Estimates, from a fitted model

# ML-estimated heat of formation [eV/at.]; ML-estimated tensile modulus [GPa]; ML-estimated average atomic volume [Å³]
GeO6Tl8 (R-3) = -0.87, 30.4, 21.5
ZrNi2Ge = -0.70, 163, 14.10
Ti5Mg3 = 0.01, 100, 19.21
NdSeF = -3.16, 122, 19.45
V2TiC = -0.54, 273, 11.99
RbSi6Ag18BO23 = -1.43, 51, 13.93
Sm3AsO7 = -3.22, 168, 13.69
Pr2Ir2S7 = -1.35, 124, 19.46
Ti(TeO3)2 = -1.83, 76, 14.35
Li3InAl0.2B1.8O6 = -2.47, 109, 9.87
BaGe5B4O17 = -2.37, 124, 12.15
Bi3Sb2O3F9 = -2.15, 59, 15.20
K3YTlF7 = -3.23, 41.0, 18.73
Ni3Cl = -0.31, 104, 13.62
GeBi6Se10 = -0.31, 53, 27.6
Si2Rh = -0.50, 135, 14.69
GdFeB6O12 = -2.72, 170, 9.84
Ho5Sb3 = -1.10, 99, 26.9
Co2TiSb = -0.46, 180, 13.97
Eu5O3 = -2.39, 68, 23.2
Sb2S5 = -0.21, 31.0, 24.7
RbAg (No. 221) = 0.07, 13.1, 39.2
Li3CeI6 = -1.53, 22.6, 33.9
Al6H2N13NaSr9 = -1.17, 127, 14.71
KNbAs2 = -0.47, 34.8, 29.1
Ho3Lu2Pt3 = -1.08, 86, 22.8
Hf4As3 = -1.04, 180, 18.88
PbTiF6 = -3.11, 59, 13.54
KRb2LaCl6 = -2.43, 19.7, 35.3
Fe0.94Co0.06S0.89 = -0.54, 104, 15.29
In7Se10 = -0.61, 35.8, 28.3
KH4Te2IC2O2 = -0.52, 14.2, 19.42